{"formula": "Ca3Mn9Al27Ag10Au6", "sg": "C2/m", "xc": "ML-r2SCAN", "ρλ product along the least favorable axis [×10⁻¹⁶ Ω m²]": 56}
{"formula": "Mg₈NiIr₂", "sg": "C2/m", "xc": "ML-r2SCAN", "ρλ product along the least favorable axis [×10⁻¹⁶ Ω m²]": 19.1}
{"formula": "Ti2Nb4In3C3", "sg": "R-3m", "xc": "ML-r2SCAN", "ρλ product along the least favorable axis [×10⁻¹⁶ Ω m²]": 44.4}
{"formula": "Ba₂Sr₂Fe₄O₁₁", "sg": "Cmmm", "xc": "ML-r²SCAN+U", "ρλ product along the least favorable axis [×10⁻¹⁶ Ω m²]": 198}
{"formula": "MgSc3Mn2Ga2Ag10", "sg": "P4mm", "xc": "ML-r2SCAN", "ρλ product along the least favorable axis [×10⁻¹⁶ Ω m²]": 21.7}
{"formula": "La₂Ni₃CuGe₄", "sg": "P4̄m2", "xc": "ML-r2SCAN", "ρλ product along the least favorable axis [×10⁻¹⁶ Ω m²]": 22.6}
{"formula": "La₁₁Cu₄In₉", "sg": "Cmmm", "xc": "ML-r2SCAN", "ρλ product along the least favorable axis [×10⁻¹⁶ Ω m²]": 57}
{"formula": "Ba₂CaTaS₄", "sg": "P2/m", "xc": "ML-r²SCAN+rVV10", "ρλ product along the least favorable axis [×10⁻¹⁶ Ω m²]": 60}
{"formula": "Co₃Pd₃S₈", "sg": "R3̄m", "xc": "ML-r2SCAN", "ρλ product along the least favorable axis [×10⁻¹⁶ Ω m²]": 31.7}
{"formula": "Sr₃Pd₄In₂", "sg": "C2/m", "xc": "ML-r2SCAN", "ρλ product along the least favorable axis [×10⁻¹⁶ Ω m²]": 38.4}
{"formula": "LaPd₄Ga₅", "sg": "C2/m", "xc": "ML-r2SCAN", "ρλ product along the least favorable axis [×10⁻¹⁶ Ω m²]": 27.4}
{"formula": "Ba4SrIn3", "sg": "P4/mmm", "xc": "ML-r2SCAN", "ρλ product along the least favorable axis [×10⁻¹⁶ Ω m²]": 77}
{"formula": "Mg₁₆Si₃Ag₉", "sg": "C2/c", "xc": "ML-r2SCAN", "ρλ product along the least favorable axis [×10⁻¹⁶ Ω m²]": 31.7}
{"formula": "ScAl₃PdN", "sg": "P3̄m1", "xc": "ML-r2SCAN", "ρλ product along the least favorable axis [×10⁻¹⁶ Ω m²]": 46.1}
{"formula": "BaNi₂GeB₂Sb₅", "sg": "I4/m", "xc": "ML-r²SCAN+rVV10", "ρλ product along the least favorable axis [×10⁻¹⁶ Ω m²]": 46.3}
{"formula": "ZrIn2", "sg": "Amm2", "xc": "ML-r2SCAN", "ρλ product along the least favorable axis [×10⁻¹⁶ Ω m²]": 32.2}
{"formula": "TaRh₃Cu₂", "sg": "P4/mmm", "xc": "ML-r2SCAN", "ρλ product along the least favorable axis [×10⁻¹⁶ Ω m²]": 18.3}
{"formula": "YPd₃Ti₂", "sg": "Pnma", "xc": "ML-r2SCAN", "ρλ product along the least favorable axis [×10⁻¹⁶ Ω m²]": 40.1}
{"formula": "MgRhRa", "sg": "P6̄2m", "xc": "ML-r2SCAN", "ρλ product along the least favorable axis [×10⁻¹⁶ Ω m²]": 32.7}
{"formula": "Sr₂Au₃Ir₄Sn", "sg": "P4̄m2", "xc": "ML-r2SCAN", "ρλ product along the least favorable axis [×10⁻¹⁶ Ω m²]": 42.2}
{"formula": "Ba2MgAu4Ga3", "sg": "P-4m2", "xc": "ML-r2SCAN", "ρλ product along the least favorable axis [×10⁻¹⁶ Ω m²]": 21.5}
{"formula": "CaAgZn", "sg": "Pnma", "xc": "ML-r2SCAN", "ρλ product along the least favorable axis [×10⁻¹⁶ Ω m²]": 18.4}
{"formula": "Y₂B₅Mo₅", "sg": "C2/m", "xc": "ML-r2SCAN", "ρλ product along the least favorable axis [×10⁻¹⁶ Ω m²]": 29.9}
{"formula": "AgAu2Sn2", "sg": "Immm", "xc": "ML-r2SCAN", "ρλ product along the least favorable axis [×10⁻¹⁶ Ω m²]": 13.2}
{"formula": "Y2AlSn", "sg": "P4/mmm", "xc": "ML-r2SCAN", "ρλ product along the least favorable axis [×10⁻¹⁶ Ω m²]": 22.5}
{"formula": "Ta3Ti3Ni2Ge2", "sg": "R-3m", "xc": "ML-r2SCAN", "ρλ product along the least favorable axis [×10⁻¹⁶ Ω m²]": 29.0}
{"formula": "CuSn₂Sb₂As", "sg": "C2/c", "xc": "ML-r2SCAN", "ρλ product along the least favorable axis [×10⁻¹⁶ Ω m²]": 59}
{"formula": "LaTi₃Bi₄", "sg": "Fmmm", "xc": "ML-r2SCAN", "ρλ product along the least favorable axis [×10⁻¹⁶ Ω m²]": 109}
{"formula": "Y₄AuAl", "sg": "P2₁/m", "xc": "ML-r2SCAN", "ρλ product along the least favorable axis [×10⁻¹⁶ Ω m²]": 45.4}
{"formula": "CuPd2Te6", "sg": "P-31m", "xc": "ML-r²SCAN+rVV10", "ρλ product along the least favorable axis [×10⁻¹⁶ Ω m²]": 15.1}
{"formula": "Tl₂FeF₆", "sg": "I4̄m2", "xc": "ML-r²SCAN+U", "ρλ product along the least favorable axis [×10⁻¹⁶ Ω m²]": 116}
{"formula": "Y2Au7Al12", "sg": "I41md", "xc": "ML-r2SCAN", "ρλ product along the least favorable axis [×10⁻¹⁶ Ω m²]": 48.5}